Estimates, from a fitted model

ML-estimated energy gap [electron volts]
AuH₄NO₆ = 3.28
GeP0.94N0.06 = 0.97
Tm0.2175Fe0.5325Te2Ag0.2In = 0.44
CsEr₃As₆Bi₄O₂₆ = 3.47
GdCo₂BO₆ = 1.92
Cd₀.₉₉Ag₀.₀₁Te = 1.49
GaO = 3.39
LiCuRhO₄ = 0.43